Surrogate-model predictions

[ML-predicted r²SCAN+rVV10] Pm-3m LaPd3(110)/Fm-3m HfN(100) stack: work of separation = 2.59 J/m²